Approximate values: calculated results with some random noise added.

Result for F-43m InP(100) on R-3m LiRhO2(10-14), approximate r2SCAN+rVV10 with HSE06 band edges level, valence band discontinuity ΔE_v (positive if higher in InP): about 0.6 eV.
Applied to the BaCu2Se2 (001)/InAs (110) heterojunction, approximate r2SCAN+rVV10 with HSE06 band edges gives the valence band discontinuity ΔE_v (positive if higher in BaCu2Se2) as -0.3 eV.
The valence band discontinuity ΔE_v (positive if higher in PbS) that approximate r2SCAN+rVV10 with HSE06 band edges assigns to the PbS (111)/MgB4 (100) heterojunction is about -0.64 eV.
Estimated valence band discontinuity ΔE_v (positive if higher in Lu2Ti2O7) for the Lu2Ti2O7 (110)/ZnAl2S4 (110) heterojunction (approximate r2SCAN+rVV10 with HSE06 band edges): about -1.47 eV.
Result for the Sr3SiO5 (110)/MgSb2O6 (101) heterojunction, approximate r2SCAN+rVV10 with HSE06 band edges level, valence band discontinuity ΔE_v (positive if higher in Sr3SiO5): 2.7 eV.
For the valence band discontinuity ΔE_v (positive if higher in SrCu2O2) of the SrCu2O2 (101)/ZnAl2Se4 (100) heterojunction, approximate r2SCAN+rVV10 with HSE06 band edges yields 1.40 eV.
Evaluating the valence band discontinuity ΔE_v (positive if higher in GaN) for the hexagonal GaN (11-20)/LaInO3 (110) heterojunction with approximate r2SCAN+rVV10 with HSE06 band edges gives 1.45 eV.
Question: For the SnO (001)/cubic LaAlO3 (100) heterojunction, what is the valence band discontinuity ΔE_v (positive if higher in SnO) in approximate r2SCAN+rVV10 with HSE06 band edges? Answer: about 3.6 eV.
[approximate r2SCAN+rVV10 with HSE06 band edges] The valence band discontinuity ΔE_v (positive if higher in Y2SiO5) for the Y2SiO5 (10-1)/SrZnO2 (101) heterojunction is -0.75 eV.
If approximate r2SCAN+rVV10 with HSE06 band edges is used for the InGaO3 (10-10)/AgScSe2 (10-10) heterojunction, the resulting valence band discontinuity ΔE_v (positive if higher in InGaO3) is -2.3 eV.
[approximate r2SCAN+rVV10 with HSE06 band edges] The valence band discontinuity ΔE_v (positive if higher in Nd2O2S) for the Nd2O2S (0001)/hexagonal CdS (10-10) heterojunction (remark: 4f levels left out) is about -0.5 eV.
The valence band discontinuity ΔE_v (positive if higher in BP) that approximate r2SCAN+rVV10 with HSE06 band edges assigns to the BP (110)/Ge (110) heterojunction is -0.59 eV.
At the approximate r2SCAN+rVV10 with HSE06 band edges level, the valence band discontinuity ΔE_v (positive if higher in Lu2Si2O7) for the Lu2Si2O7 (110)/IrF3 (11-20) heterojunction is about -1.6 eV.
When the InGaP2 (001) [zincblende (100)]/PrOCl (001) heterojunction (remark: 4f levels left out) is treated with approximate r2SCAN+rVV10 with HSE06 band edges, the valence band discontinuity ΔE_v (positive if higher in InGaP2) is about 2.8 eV.
The approximate r2SCAN+rVV10 with HSE06 band edges result for the valence band discontinuity ΔE_v (positive if higher in WS2) of the WS2 (0001)/Ag2SO4 (111) heterojunction is about 0.6 eV.
